formula & symmetry & system & theory & remark & result \\
\hline
MgPd deposited on Si(110) & - & - & ML-r2SCAN with HSE06 band edges & this method failed a lab check & Φ_Bn 0.56 eV \\
Ag(110) contact to single-layer PdSe2 & - & - & ML-r2SCAN+rVV10 with HSE06 band edges & this method failed a lab check & Φ_Bn 0.69 eV \\
BaCoF3 & P63/mmc & neutral F vacancy, F-rich & ML-DFT-r2SCAN & - & E_f 5.62 eV \\
In0.6875Al0.1875Ga0.125P/In0.0625Al0.9375As on ZnTe(001) & - & - & ML-HSE06+SOC & this method failed a lab check & valence band lineup (first layer measured from the second layer) -0.06 eV \\
Cmcm HfGe2(010) on Pbam Bi2Al4O9(001) & - & - & ML-r2SCAN+rVV10 with HSE06 band edges & this method failed a lab check & Φ_Bn 1.20 eV \\
Pt2SnS6 & C2/m & interstitial H & ML-DFT-HSE06 & further charges may be stable & trap level E_t − E_v (+/0) 1.30 eV \\
MgCd3S4 & I-42m & - & ML-DFT-r2SCAN & - & m_e* 0.206 m₀ \\
AsAlSe3 & Pnn2 & - & ML-r2SCAN+D4 & - & estimated E_gap 1.56 eV \\
Ni5Zn3Al2 & C2/m & (021) facet & ML-RPBE & - & E_ad of O using RPBE -0.18 eV \\
MgCu2 deposited on GaSb(001) & - & - & ML-DFT-r2SCAN & - & energy per unit interface area 0.55 J m-2 \\
CoLu gate on a-ZrO2, interfacial oxygen 4.5 nm⁻² & - & - & ML-DFT-r2SCAN & a learned potential made the glass; this method failed a lab check & Φ_m,eff 3.54 eV \\
amorphous 66SiO2·34SrO & - & - & ML-DFT-r2SCAN & a learned potential made the glass & formation energy -3.07 eV atom⁻¹ \\
NaNb3Cd2Te4P6O33 & P2/m & - & ML-DFT-HSE06 & - & ε_inf 3.41 \\
LaBe12NbPt2Se3 & P-4m2 & (112) facet & ML-DFT-r2SCAN & - & surface energy γ 1.15 J m-2 \\
tetragonal AgTaF6(001) with a hexagonal Hf5Si3(10-10) overlayer, fit 3 & - & - & ML-r2SCAN+rVV10 with HSE06 band edges & this method failed a lab check & Φ_Bn 0.84 eV \\
SrVTeCl6 & P312 & at 300 K & ML-DFT-r2SCAN & - & isotopically pure lattice thermal conductivity 0.78 W m-1 K-1 \\